Machine-learning estimates

Q: What does an ML model of a dielectric-dependent hybrid + SOC give for a β-Al0.25In0.5Ga1.25O3/β-(Al0.125Ga0.875)2O3 heterostructure, (−201) orientation, at the in-plane lattice constant of β-Al0.25In0.25Ga1.5O3 (remark: this method failed a lab check)?
A: The VBO (β-Al0.25In0.5Ga1.25O3 − β-Al0.25Ga1.75O3) is 0.30 eV.

Task: estimate the ML model of a dielectric-dependent hybrid + SOC result for a La0.5Y0.5ScO3/Ca0.5Pb0.5SnO3 heterostructure, (001) orientation, at the in-plane lattice constant of PbSnO3 (remark: this method failed a lab check).
Answer: VBO (La0.5Y0.5ScO3 − Ca0.5Pb0.5SnO3) -0.69 eV

Task: estimate the ML model of a dielectric-dependent hybrid + SOC result for a SrSnO3/LaGaO3 heterostructure, (001) orientation, at the in-plane lattice constant of NdAlO3 (remark: this method failed a lab check).
Answer: VBO (SrSnO3 − LaGaO3) -0.56 eV

Task: estimate the ML model of a dielectric-dependent hybrid + SOC result for a NaTa0.25Sb0.75O3/BiGaO3 heterostructure, (001) orientation, at the in-plane lattice constant of KTaO3 (remark: this method failed a lab check).
Answer: VBO (NaTa0.25Sb0.75O3 − BiGaO3) -1.39 eV

Task: estimate the ML model of a dielectric-dependent hybrid + SOC result for an AgNb0.75Sb0.25O3/SrSnO3 heterostructure, (001) orientation, at the in-plane lattice constant of SrTiO3 (remark: this method failed a lab check).
Answer: VBO (AgNb0.75Sb0.25O3 − SrSnO3) 1.32 eV

Task: estimate the ML model of a dielectric-dependent hybrid + SOC result for a KSbO3/AgNbO3 heterostructure, (001) orientation, at the in-plane lattice constant of AgNbO3 (remark: this method failed a lab check).
Answer: VBO (KSbO3 − AgNbO3) -1.17 eV

Q: What does an ML model of a dielectric-dependent hybrid + SOC give for a SrZrO3/KTaO3 heterostructure, (001) orientation, at the in-plane lattice constant of Ba0.5Pb0.5Hf0.75Sn0.25O3 (remark: this method failed a lab check)?
A: The VBO (SrZrO3 − KTaO3) is -0.55 eV.

Task: estimate the ML model of a dielectric-dependent hybrid + SOC result for an AgSbO3/LaScO3 heterostructure, (001) orientation, at the in-plane lattice constant of PbGeO3 (remark: this method failed a lab check).
Answer: VBO (AgSbO3 − LaScO3) 0.50 eV